Compound & Space group & System & Method & Ionization potential (IP) [eV] \\
\hline
YAlO3 & P63cm & (11-20) surface, from the bulk band edges & ML-DFT-r2SCAN & 6.02 \\
C$_{22}$H$_{13}$IO$_2$ & P$\bar{1}$ & (100) facet, from the bulk band edges & ML-DFT-HSE06 & 5.66 \\
Ca$_4$Ta$_2$S$_9$ & P2$_1$/c & (10$\bar{3}$) facet, from the bulk band edges & ML-DFT-r2SCAN & 6.03 \\
C4H4O2N2 & P-1 & (100) surface, from the bulk band edges & ML-DFT-r2SCAN & 5.92 \\